Estimates for ideal, clean interfaces

According to estimated r2SCAN+rVV10, Fm-3m Pd(100) on Fdd2 Y3Ge5(011) has a W_sep of 3.81 J m⁻².
At the estimated r2SCAN+rVV10 level, I4/mmm Pt2Si(100) on Immm Nb3B4(001) shows a W_sep of 3.91 J m⁻².
At the estimated r2SCAN+rVV10 level, I4/mmm In(110) on Fm-3m ScN(100) (remark: this method failed a lab check: work of separation) shows a W_sep of 0.91 J m⁻².
According to estimated r2SCAN+rVV10, Pnma SrNbO3(101) on P4/mmm MnPd(101) has a W_sep of 2.38 J m⁻².
At the estimated r2SCAN+rVV10 level, hexagonal YB₂ (10-11) on cubic Ca (110) shows a W_sep of 1.72 J m⁻².
According to estimated r2SCAN+rVV10, orthorhombic MoO₃ (100) on rhombohedral SrCN₂ (01-12) has a W_sep of 0.53 J m⁻².
At the estimated r2SCAN+rVV10 level, orthorhombic Ti₃B₄ (001) on cubic ZnGa₂O₄ (111) (remark: this method failed a lab check: work of separation) shows a W_sep of 3.11 J m⁻².
At the estimated r2SCAN+rVV10 level, F-43m GaSb(111)A on Fm-3m SrCl2(111) shows a W_sep of 0.22 J m⁻².
At the estimated r2SCAN+rVV10 level, a film of Ag (111) on BeO (11−20) (remark: this method failed a lab check: a work of adhesion's change between two substrates) shows a W_sep of 0.51 J m⁻².
According to estimated r2SCAN+rVV10, Fm-3m SnTe(110) on P-4m2 CdZnTe2(112) [zincblende (110)] has a W_sep of 0.57 J m⁻².
According to estimated r2SCAN+rVV10, a film of Pt (111) on V₂C (111) (remark: this method has passed no lab check, and failed one on pairs that react) has a W_sep of 4.55 J m⁻².
At the estimated r2SCAN+rVV10 level, tetragonal Hf₃Ge (110) on orthorhombic Ru₂Si (001) shows a W_sep of 5.23 J m⁻².
At the estimated r2SCAN+rVV10 level, trigonal SiTe₂ (10-10) on tetragonal CuAlSe₂ (101) (remark: this method failed a lab check: work of separation) shows a W_sep of 0.38 J m⁻².
According to estimated r2SCAN+rVV10, trigonal AgScSe₂ (0001) on hexagonal CdSe (11-20) has a W_sep of 0.71 J m⁻².
At the estimated r2SCAN+rVV10 level, body-centered cubic Na (110) on rhombohedral SrZrN₂ (10-14) (remark: this method failed a lab check: work of separation) shows a W_sep of 0.49 J m⁻².
At the estimated r2SCAN+rVV10 level, Pnma GdGaO3(100) on Pnma LaCrO3(001) shows a W_sep of 3.22 J m⁻².
According to estimated r2SCAN+rVV10, cubic YP (100) on SiC (110) [F-43m] (remark: this method failed a lab check: work of separation) has a W_sep of 1.24 J m⁻².
According to estimated r2SCAN+rVV10, cubic RuSi (110) on B3 BeTe (110) has a W_sep of 1.29 J m⁻².
At the estimated r2SCAN+rVV10 level, tetragonal Nb₃B₂ (100) on cubic Mg₂Ge (111) (remark: this method failed a lab check: work of separation) shows a W_sep of 2.24 J m⁻².
At the estimated r2SCAN+rVV10 level, trigonal La₂O₂Se (0001) on tetragonal Sr₄P₂O (001) shows a W_sep of 0.73 J m⁻².
According to estimated r2SCAN+rVV10, tetragonal Hf₃Ge (100) on 413 MAX phase AlTi₄N₃ (0001) has a W_sep of 3.75 J m⁻².
At the estimated r2SCAN+rVV10 level, P-43m Cu3NbS4(110) on Pnma YFeO3(100) shows a W_sep of 1.23 J m⁻².
At the estimated r2SCAN+rVV10 level, CrB-type NiB (110) on orthorhombic LaOS (111) (remark: this method failed a lab check: work of separation) shows a W_sep of 1.58 J m⁻².
At the estimated r2SCAN+rVV10 level, hexagonal ZrB₂ (10-11) on 3C-Ag (110) shows a W_sep of 2.2 J m⁻².